These calculated values have been blurred a little, so none is exact

| Compound | Symmetry | System | Functional | Binding energy (positive if they attract) (N_C(+1) + v_C(+1) → N_C–v_C(+2)) [eV] |
|---|---|---|---|---|
| 4H-SiC | P63mc | N atom occupying a C site next to a V_C vacancy | approximate HSE06 | -0.15 |